Provenance: each value below was estimated by a machine-learned model emulating the named method, and none was calculated or measured. Some random noise has been added.

Note that the ML-estimated hybrid DFT (HSE06) binding energy (positive if they attract) (between neutral defects) for Ti_Si–Zr_i in diamond cubic Si (#227) is 1.6 eV.
In the case of the complex formed by the F interstitial and the O interstitial in α-germanium, the pairing energy (isolated defects minus complex) for neutral pair from neutral constituents from ML-estimated hybrid DFT (HSE06) is about 1.1 eV.
If you need the binding energy of the added interstitial for the complex formed when a single Hf interstitial joins a dopant-vacancy complex of composition C2V in diamond-cubic Ge (Fd-3m) (remark: all defects neutral), ML-estimated hybrid DFT (HSE06) gives 5.8 eV.
Applied to interstitial H held at a dopant-vacancy complex of composition N2V in diamond cubic Si (#227), ML-estimated hybrid DFT (HSE06) gives the incremental binding energy (separate cluster and interstitial minus the combined complex, all neutral) as 2.2 eV.
Question: For a vacant site bordered by one S and three Be in substitutional positions in silicon-I, what is the overall cluster binding energy (all species neutral, positive when more stable than the fully separated parts) in ML-estimated hybrid DFT (HSE06)? Answer: about 7.3 eV.
For a defect pair of vanadium in an interstitial position and a B dopant on a Ge site in zincblende SiGe (F4̄3m, chemically ordered alloy), the pairing energy (neutral defects, isolated defects minus complex) at the ML-estimated hybrid DFT (HSE06) level of theory is 1.52 eV.
